# Approximate values from a learned model for known or invented materials (not simulated directly)

When an O atom occupying an As lattice site (OAs) in ordered MgSn0.5Si0.5As2 (#82) (in the growth limit that most favours this defect) is calculated with ML-r²SCAN+rVV10 with HSE06 band edges (remark: further charges may be stable), the E_form (EF at midgap) is 2.45 eV.
When a Ni atom occupying a Ca lattice site (NiCa) in Ca3SiO (#31) (in the growth limit that most favours this defect) is calculated with ML-r²SCAN with HSE06 band edges (remark: further charges may be stable), the E_form (EF at midgap) is 2.33 eV.
When Al on Zn's site in Zn5Se4S (R3m) (in the growth that favours it most) is calculated with ML-r²SCAN with HSE06 band edges (remark: further charges may be stable), the E_form (EF at midgap) is -0.21 eV.
When a Fe-on-P antisite (FeP) in Na3Fe5Ag2P5O20 (#72) (in the growth limit that most favours this defect) is calculated with ML-r²SCAN with HSE06 band edges (remark: further charges may be stable), the E_form (EF at midgap) is 1.00 eV.
We ran ML-r²SCAN with HSE06 band edges on interstitial Ba in BaAgP (P63/mmc) (in the growth that favours it most) (remark: further charges may be stable) and found that its E_form (EF at midgap) is 4.82 eV.
When Sr on I's site in Sr3O2I2 (C2/m) (in the growth that favours it most) is calculated with ML-r²SCAN with HSE06 band edges (remark: further charges may be stable), the E_form (EF at midgap) is 1.32 eV.
When an O vacancy (VO) in Nd2GeO5 (#36) (in the growth limit that most favours this defect) is calculated with ML-r²SCAN with HSE06 band edges (remark: further charges may be stable), the E_form (EF at midgap) is 0.81 eV.
When a Be vacancy (VBe) in Cd3BeSe4 (#215) (in the growth limit that most favours this defect) is calculated with ML-r²SCAN+rVV10 with HSE06 band edges (remark: further charges may be stable), the E_form (EF at midgap) is 1.28 eV.
When the H interstitial (H_i) in RbCl2F7 (#2) (in the growth limit that most favours this defect) is calculated with ML-r²SCAN with HSE06 band edges (remark: further charges may be stable), the E_form (EF at midgap) is 0.89 eV.
When a Cr atom occupying a Be lattice site (CrBe) in BeGaAlO4 (#148) (in the growth limit that most favours this defect) is calculated with ML-r²SCAN with HSE06 band edges (remark: further charges may be stable), the E_form (EF at midgap) is 0.93 eV.
We ran ML-r²SCAN with HSE06 band edges on a C atom occupying an O lattice site (CO) in Ba6Sr8Al8O27 (#8) (in the growth limit that most favours this defect) (remark: further charges may be stable) and found that its E_form (EF at midgap) is 3.57 eV.
We ran an ML model of the study of a defect (r²SCAN, against HSE06's band edges) on a Li atom occupying a Ni lattice site (LiNi) in RbNi2AlSe6 (#148) (remark: further charges may be stable) and found that its defect formation energy at mid-gap under the most favorable growth conditions is 0.73 eV.
We ran ML-r²SCAN with HSE06 band edges on the C interstitial (C_i) in cuprite (Cu2O) (in the growth limit that most favours this defect) (remark: further charges may be stable) and found that its E_form (EF at midgap) is 4.37 eV.
When S on Nd's site in Nd10S19 (P42/n) (in the growth that favours it most) is calculated with ML-r²SCAN+rVV10 with HSE06 band edges (remark: further charges may be stable), the E_form (EF at midgap) is 1.94 eV.
When a Cd-on-Mg antisite (CdMg) in ordered Mg0.25Cd0.75Se (#215) (in the growth limit that most favours this defect) is calculated with ML-r²SCAN+rVV10 with HSE06 band edges (remark: further charges may be stable), the E_form (EF at midgap) is -0.05 eV.
When a Co atom occupying a Mg lattice site (CoMg) in SrMg3SiN4 (#88) (in the growth limit that most favours this defect) is calculated with ML-r²SCAN with HSE06 band edges (remark: further charges may be stable), the E_form (EF at midgap) is 1.32 eV.